According to an ML model of a dielectric-dependent hybrid + SOC, β-Al0.5In0.25Ga1.25O3/β-AlIn0.25Ga0.75O3 on β-Al1.5Ga0.5O3(−201) (remark: this method failed a lab check) has a VBO (β-Al$_{0.5}$In$_{0.25}$Ga$_{1.25}$O$_{3}$ − β-AlIn$_{0.25}$Ga$_{0.75}$O$_{3}$) of 0.21 eV.
At the ML-HSE06 level, CsKNaSb (P-3m1) shows an estimated VBM–CBM gap of 1.05 eV.
According to ML-r²SCAN, Mn and Ir on each other's sites in Ir$_{2}$Mn (Pnma, orthorhombic) (charge: 0) has a site-exchange energy for two neighboring atoms of 0.32 eV.
According to ML-r2SCAN+rVV10 with HSE06 band edges, the monolayer PbI$_{2}$/Ag(100) interface (remark: this method failed a lab check) has an n-type Schottky barrier of -0.25 eV.
According to ML-r2SCAN+rVV10, from the Fermi surface, Pd$_{7}$Cu$_{2}$MnBaS$_{11}$ (Cmmm, orthorhombic) has an average plasma frequency ω$_{p}$ of 1.57 eV.
According to ML-r²SCAN, a-Ta$_{2}$O$_{5}$-TiO$_{2}$-GeO$_{2}$ (36.4 mol% TiO$_{2}$ and 23.8 mol% GeO$_{2}$, balance Ta$_{2}$O$_{5}$) (remark: a learned potential made the glass) has a DC dielectric constant of 17.6.
At the ML-HSE06, on the structure from r2SCAN+U level, ZrHf$_{3}$Sr$_{4}$O$_{12}$ (P$\bar{1}$, triclinic) shows a high-frequency dielectric constant ε$_{∞}$ of 3.92.
According to ML-RPBE, the (0 0 1) surface of Ir$_{2}$Y$_{3}$Ge$_{4}$ (C2/m, monoclinic) has an adsorption energy of OH calculated with the RPBE functional of -1.31 eV.
According to ML-r2SCAN+U, Co$_{2}$SO$_{3}$F$_{2}$ (F$\bar{4}$3m, cubic) has a conduction-band effective mass of 18.2 m_0.
According to ML-r²SCAN, Co$_{2}$Ni$_{2}$LaCa$_{3}$N$_{4}$ (P$\bar{4}$, tetragonal) has an E$_{f}$ of -0.76 eV per atom.
At the ML model of a dielectric-dependent hybrid + SOC level, AgTaO$_{3}$/YScO$_{3}$ on a (001) LaAl$_{0.5}$Lu$_{0.5}$O$_{3}$ substrate (remark: this method failed a lab check) shows a VBO (AgTaO$_{3}$ − YScO$_{3}$) of 0.67 eV.
According to ML-r²SCAN, W$_{5}$Ru$_{2}$ (R$\bar{3}$m, rhombohedral) has a plasma frequency of 5.62 eV.
At the ML-r2SCAN+rVV10 level, Fm-3m Cu(100) on Pm-3m Hf3InN(111) (remark: this method failed a lab check) shows a separation work of 3.60 J/m².
At the ML-r²SCAN level, Mg and Si on each other's sites in TiMg2Si2 (I4/mmm) (charge: 0) shows a site-exchange energy for two neighboring atoms of 1.77 eV.
At the ML-r2SCAN+rVV10 level, a-Ta$_{2}$O$_{5}$-La$_{2}$O$_{3}$-SiO$_{2}$ (27.6 mol% SiO$_{2}$ and 25 mol% La$_{2}$O$_{3}$, balance Ta$_{2}$O$_{5}$) (remark: a learned potential made the glass) shows a density of 6.67 g/cc.
At the ML-r²SCAN level, the (0001) surface of Co$_{7}$Y$_{2}$ (R$\bar{3}$m, rhombohedral) shows an electron work function of 2.80 eV.
According to ML-r2SCAN and r2SCAN+rVV10, YKP$_{2}$S$_{6}$ (P$\bar{1}$, triclinic) has a low-frequency dielectric constant of 8.8.
At the ML-r²SCAN level, Pd2Ga on BP(001) shows an interface energy of 1.14 J/m².
According to ML-r2SCAN+D4, PtRaS$_{2}$ (Cmcm, orthorhombic) has a modulus of rigidity (G) of 18.5 GPa.
According to ML-r²SCAN, PbPt$_{4}$Pd$_{2}$La$_{3}$Ra$_{2}$ (Cmm2, orthorhombic) has a plasma frequency of 2.49 eV.
According to ML-r²SCAN, amorphous Ge71Ta22Sc7 oxynitride with 35% N (remark: a learned potential made the glass) has an estimated bandgap with tail states of 2.60 eV.
At the ML-r²SCAN level, the (101) surface of V2ZnC (Pnma) shows an electron work function of 4.15 eV.
According to ML-LDA, Ta$_{2}$Hf$_{15}$C$_{7}$N$_{9}$ (Imm2, orthorhombic) has an incompressibility of 293 GPa.
According to ML-r2SCAN+rVV10, K6Na9Ag15P10 (P1) has an incompressibility of 35.5 GPa.